Approximate values from a learned model for known or invented materials:

Zn4Ag3Sn (space group P4/mmm); ML-DFT (r2SCAN); bulk modulus 84 GPa
orthorhombic Ag1 Cs1 Rb1 S4 Ta1 (space group Fddd); ML-r2SCAN and r2SCAN+rVV10; ε_inf 3.82
trigonal Al2 Cu2 Li1 Y4 Zr1 (space group P3m1); ML-DFT (r2SCAN); intraband plasma frequency 2.02 eV
NaNbO3/CaGe0.5Zr0.5O3 interface, strained to KNbO3 (001); an ML model of a dielectric-dependent hybrid with spin–orbit coupling (remark: this method failed a lab check); VBO (NaNbO3 relative to CaZr0.5Ge0.5O3) 0.53 eV
orthorhombic As3 Ca2 Mn1 Ni2 (001) surface (space group Immm); ML-DFT (r2SCAN); r²SCAN adsorption energy of O -0.70 eV
Nb4N5 on a BeTe (001) substrate; ML-DFT (r2SCAN); interfacial energy 0.98 J/m²
La2Re2Si2C (space group C2/m), La and C on each other's sites, charge: 0; ML-DFT (r2SCAN); E_f (close antisite pair) 6.36 eV
monoclinic B4 Ba4 Mg1 O28 Si8 Zn1 (11-1) surface (space group Cm); ML-DFT (r2SCAN); surface energy 1.06 J/m²
tetragonal As2 Te4 V3 (space group P-4b2); ML-hybrid DFT (HSE06); estimated band gap E_g 0.04 eV
amorphous Hf0.84B0.16O1.062N0.572; ML-r2SCAN with HSE06's shift (remark: a learned potential made the glass; this method failed a lab check); estimated Tauc gap energy E_T 3.66 eV
tetragonal La1 P1 Pt2 Sn1 (space group P4/nmm); ML-DFT (r2SCAN); enthalpy of formation -1.08 eV atom⁻¹
TaO2F (space group Imma); ML-DFT (r2SCAN); effective mass of electrons 0.56 mₑ